# Surrogate-model predictions (not simulated directly)

With ML-r2SCAN meta-GGA, we obtain for rhombohedral SrRuGa2 in R-3m an interband ε2 (1.25 eV) of 21.7.

Calculations on monoclinic ScSZn3 in P2_1/m with ML-r2SCAN meta-GGA yield an interband ε2 (1.25 eV) of 24.9.

With ML-r2SCAN meta-GGA, we obtain for Mg2AgTa5 in Pbam an interband ε2 (1.25 eV) of 36.8.

Calculations on Mo5CrGa2 in P-4m2 with ML-r2SCAN meta-GGA yield an interband ε2 (1.25 eV) of 43.6.

With ML-r²SCAN+rVV10, we obtain for rhombohedral La5CoAs4 in R-3m an interband ε2 (1.25 eV) of 10.8.

Calculations on tetragonal Y2PtGaC in P4/mmm with ML-r2SCAN meta-GGA yield an interband ε2 (1.25 eV) of 20.0.

Calculations on Mn4Ag3Ga2 in C2/m with ML-r2SCAN meta-GGA yield an interband ε2 (1.25 eV) of 28.8.

With ML-r2SCAN meta-GGA, we obtain for orthorhombic Ca2Mg2Sc3NiAg6 in Cmmm an interband ε2 (1.25 eV) of 15.6.

With ML-r2SCAN meta-GGA, we obtain for rhombohedral Zr2VRe3 in R-3m an interband ε2 (1.25 eV) of 41.8.

Calculations on Zr2VZn in P4/mmm with ML-r2SCAN meta-GGA yield an interband ε2 (1.25 eV) of 26.0.

With ML-r2SCAN meta-GGA, we obtain for monoclinic Pt3Au7 in C2/m an interband ε2 (1.25 eV) of 25.6.

Calculations on La5Y3Mn2B60 in P4/mmm with ML-r2SCAN meta-GGA yield an interband ε2 (1.25 eV) of 9.0.

With ML-r2SCAN meta-GGA, we obtain for Sr3Ni6Sn5 in C2/m an interband ε2 (1.25 eV) of 21.5.

With ML-r2SCAN meta-GGA, we obtain for Ni5Au7In11 in Cmcm an interband ε2 (1.25 eV) of 30.6.

Calculations on V4Zn2Rh9Au9 in Fmm2 with ML-r2SCAN meta-GGA yield an interband ε2 (1.25 eV) of 50.5.

With ML-r2SCAN meta-GGA, we obtain for orthorhombic MgCr6P4 in Pbam an interband ε2 (1.25 eV) of 25.5.

With ML-r2SCAN meta-GGA, we obtain for orthorhombic CaMg4Co2 in Cmmm an interband ε2 (1.25 eV) of 28.5.

Calculations on orthorhombic Ba2Ru2Ir3B4 in Fmmm with ML-r2SCAN meta-GGA yield an interband ε2 (1.25 eV) of 18.6.

Calculations on ZrMo6Te8 in R-3 with ML-r²SCAN+rVV10 yield an interband ε2 (1.25 eV) of 8.7.

Calculations on orthorhombic La4AuGe3 in Pmm2 with ML-r2SCAN meta-GGA yield an interband ε2 (1.25 eV) of 20.9.

With ML-r2SCAN meta-GGA, we obtain for tetragonal ScRh2Si in P4/mmm an interband ε2 (1.25 eV) of 18.0.

With ML-r2SCAN meta-GGA, we obtain for tetragonal Al3Cu3Au2N2 in I4/mmm an interband ε2 (1.25 eV) of 15.6.

With ML-r2SCAN meta-GGA, we obtain for tetragonal Ta5W2C5 in P4/nmm an interband ε2 (1.25 eV) of 30.9.

Calculations on monoclinic La7Ir5 in C2/m with ML-r2SCAN meta-GGA yield an interband ε2 (1.25 eV) of 21.4.